| Formula | Functional | Remark | Result |
|---|---|---|---|
| MgBr2(0001) [P-3m1] with an AlGaAs2(100) [P-4m2] [zincblende (110)] overlayer | ML-r²SCAN+rVV10 with HSE06 band edges | - | valence band offset E_v(AlGaAs2) − E_v(MgBr2) 2.57 eV |
| HfGeO4(112) [I41/a] with an InGaP2(112) [P-4m2] [zincblende (110)] overlayer | ML-r²SCAN+rVV10 with HSE06 band edges | - | valence band offset E_v(InGaP2) − E_v(HfGeO4) 2.94 eV |
| F-43m AlSb(110) on P212121 BaGeO3(001) | ML-r²SCAN+rVV10 with HSE06 band edges | - | valence band offset E_v(AlSb) − E_v(BaGeO3) 3.83 eV |
| Pnma CaH2(001) on Fm-3m RbI(110) | ML-r²SCAN+rVV10 with HSE06 band edges | - | valence band offset E_v(CaH2) − E_v(RbI) 0.95 eV |
| Pnma Sr2Sn(001) on F-43m GaAs(100) | ML-r²SCAN+rVV10 with HSE06 band edges | - | valence band offset E_v(Sr2Sn) − E_v(GaAs) 0.45 eV |
| Ca3GeO(121) [Imma] with a LiCoO2(10-14) [R-3m] overlayer | ML-r²SCAN+rVV10 with HSE06 band edges | - | valence band offset E_v(LiCoO2) − E_v(Ca3GeO) -3.19 eV |
| LaN(100) [Fm-3m] with a SnO(001) [P4/nmm] overlayer | ML-r²SCAN+rVV10 with HSE06 band edges | - | valence band offset E_v(SnO) − E_v(LaN) 0.01 eV |
| K2S3(100) [Cmc21] with a GaSb(100) [F-43m] overlayer | ML-r²SCAN+rVV10 with HSE06 band edges | - | valence band offset E_v(GaSb) − E_v(K2S3) 1.29 eV |
| Ag2SO4(011) [Fddd] with a Gd3NbO7(010) [Cmcm] overlayer | ML-r²SCAN+rVV10 with HSE06 band edges | 4f levels left out | valence band offset E_v(Gd3NbO7) − E_v(Ag2SO4) 0.43 eV |
| Ba2Bi2O5(10-1) [P21/c] with a CaO(100) [Fm-3m] overlayer | ML-r²SCAN+rVV10 with HSE06 band edges | - | valence band offset E_v(CaO) − E_v(Ba2Bi2O5) -0.31 eV |
| AlAs(100) [F-43m] with a NaScO2(10-14) [R-3m] overlayer, lattice match 2 | ML-r²SCAN+rVV10 with HSE06 band edges | - | valence band offset E_v(NaScO2) − E_v(AlAs) -3.13 eV |
| Fm-3m LiI(110) on P2/c MgWO4(110) | ML-r²SCAN+rVV10 with HSE06 band edges | - | valence band offset E_v(LiI) − E_v(MgWO4) 2.82 eV |
| MoTe2(0001) [P63/mmc] with a TiNiSn(100) [F-43m] overlayer | ML-r²SCAN+rVV10 with HSE06 band edges | - | valence band offset E_v(TiNiSn) − E_v(MoTe2) 0.30 eV |
| BiVO4(010) [C2/c] with a KCl(100) [Fm-3m] overlayer | ML-r²SCAN+rVV10 with HSE06 band edges | - | valence band offset E_v(KCl) − E_v(BiVO4) -0.46 eV |
| Fm-3m CsF(100) on R-3m LaCuO2(01-12) | ML-r²SCAN+rVV10 with HSE06 band edges | - | valence band offset E_v(CsF) − E_v(LaCuO2) -3.43 eV |
| Fm-3m SrF2(110) on Pm-3m SrTiO3(100) | ML-r²SCAN+rVV10 with HSE06 band edges | - | valence band offset E_v(SrF2) − E_v(SrTiO3) -2.87 eV |
| K2PdCl4(001) [P4/mmm] with a Sb2S3(100) [Pnma] overlayer | ML-r²SCAN+rVV10 with HSE06 band edges | - | valence band offset E_v(Sb2S3) − E_v(K2PdCl4) 0.14 eV |
| Ag2SiO3(001) [P212121] with a CdS(11-20) [P63mc] overlayer | ML-r²SCAN+rVV10 with HSE06 band edges | - | valence band offset E_v(CdS) − E_v(Ag2SiO3) -0.06 eV |
| CuGaS2(101) [I-42d] with a Zr2N2S(0001) [P63/mmc] overlayer | ML-r²SCAN+rVV10 with HSE06 band edges | - | valence band offset E_v(Zr2N2S) − E_v(CuGaS2) -0.39 eV |
| PbBi2S4(100) [Pnma] with a CdBr2(0001) [P63mc] [4H polytype] overlayer | ML-r²SCAN+rVV10 with HSE06 band edges | - | valence band offset E_v(CdBr2) − E_v(PbBi2S4) -2.24 eV |
| GaSb(110) [F-43m] with a TiP2S6(110) [Fdd2] overlayer | ML-r²SCAN+rVV10 with HSE06 band edges | - | valence band offset E_v(TiP2S6) − E_v(GaSb) -2.03 eV |
| WSe2(0001) [P63/mmc] with a SrTa2O6(100) [Pnma] overlayer, lattice match 2 | ML-r²SCAN+rVV10 with HSE06 band edges | - | valence band offset E_v(SrTa2O6) − E_v(WSe2) -3.00 eV |
| Ag2ZnSiS4(010) [Pc] with a ZrO2(111) [Fm-3m] overlayer | ML-r²SCAN+rVV10 with HSE06 band edges | - | valence band offset E_v(ZrO2) − E_v(Ag2ZnSiS4) -1.78 eV |
| CuGaS2(110) [I-42d] with a MgPdF6(21-3-2) [R-3] overlayer | ML-r²SCAN+rVV10 with HSE06 band edges | - | valence band offset E_v(MgPdF6) − E_v(CuGaS2) -2.97 eV |
| ZnS(0001)A [P63mc] [4H polytype] with a Ba3P2O8(0001) [R-3m] overlayer, lattice match 2 | ML-r²SCAN+rVV10 with HSE06 band edges | - | valence band offset E_v(Ba3P2O8) − E_v(ZnS) 1.26 eV |
| C2/c BiVO4(110) on I41/amd HfSiO4(100) | ML-r²SCAN+rVV10 with HSE06 band edges | - | valence band offset E_v(BiVO4) − E_v(HfSiO4) 1.18 eV |
| P42/ncm AuI(001) on F-43m ZnS(110) | ML-r²SCAN+rVV10 with HSE06 band edges | - | valence band offset E_v(AuI) − E_v(ZnS) 1.56 eV |
| MnPS3(001) [C2/m] with a SrS(100) [Fm-3m] overlayer | ML-r²SCAN+rVV10 with HSE06 band edges | - | valence band offset E_v(SrS) − E_v(MnPS3) 1.57 eV |
| I-42d CdSnAs2(100) on Pca21 PtGeSe(010) | ML-r²SCAN+rVV10 with HSE06 band edges | - | valence band offset E_v(CdSnAs2) − E_v(PtGeSe) 0.27 eV |
| I4/mmm Ba2ZnN2(101) on Pnma SrV2O6(001) | ML-r²SCAN+rVV10 with HSE06 band edges | - | valence band offset E_v(Ba2ZnN2) − E_v(SrV2O6) 3.19 eV |
| SiO2(10-11) [P3221] with a LaGaO3(110) [Pnma] overlayer, lattice match 3 | ML-r²SCAN+rVV10 with HSE06 band edges | - | valence band offset E_v(LaGaO3) − E_v(SiO2) 1.66 eV |
| I4/mmm RbAgO(100) on Fm-3m LiBr(100) | ML-r²SCAN+rVV10 with HSE06 band edges | - | valence band offset E_v(RbAgO) − E_v(LiBr) 1.45 eV |